Properties predicted by machine learning for possibly hypothetical materials (not calculations):

With ML-r2SCAN+rVV10 with HSE06 band edges, we obtain for Fm-3m NdN(100) on Pnma GdGaO3(110) (remark: 4f levels left out) a valence band offset ΔEv (positive if lower in GdGaO3) of 3.2 eV.
Calculations on BaGa12O19 (10-12) [No. 186] with ML-r2SCAN yield a surface formation energy of 1.5 J m⁻².
Calculations on the (110) surface of ScAsIr7Au2 [Cmmm] with ML-r2SCAN yield an electron work function of 4.9 eV.
With ML-r2SCAN+rVV10, we obtain for monolayer MoSSe (S side down) on Pb(110) a rigid work of separation of 0.5 J m⁻².
Calculations on amorphous gallium-silicon (32 at.% Ga and 68 at.% Si) with ML-r2SCAN+rVV10 (remark: a learned potential made the glass) yield a formation energy per atom of 0.2 eV/atom.
Calculations on amorphous Ta46Mg30W24 oxynitride with 53% N with ML-r2SCAN (remark: a learned potential made the glass) yield a zero-frequency dielectric constant of 20.
With ML-r2SCAN, we obtain for K7RbNi16Ag16S24 [No. 143] a rigidity modulus of 18 GPa.
Calculations on ErGa3 on top of 4H-SiC(000-1) with ML-r2SCAN with HSE06 band edges (remark: this method failed a lab check; 4f levels left out) yield an Ec − EF at the interface of 2.3 eV.
With an ML model of a learned potential, we obtain for a-Si19.5Y8.8Mg5.9Ti2.6O63.2 a mass per unit volume of 3.2 g/cm^3.
With ML-r2SCAN, we obtain for Ni and Pd on each other's sites in Ni3PdB4 [Pmn21] (charge: 0) a total energy change on exchanging the positions of two nearby atoms of 0.1 eV.
With an ML model of a dielectric-dependent hybrid+SOC, we obtain for BiScO3/SrHfO3 on LaAl0.25In0.75O3(001) (remark: this method failed a lab check) a conduction band offset ΔEc (positive if lower in BiScO3) of 1.8 eV.
With ML-r2SCAN+U, we obtain for SrMoO3 [No. 20] (remark: without LO-TO splitting) a maximum zone-center phonon frequency (no LO-TO splitting) of 760 cm-1.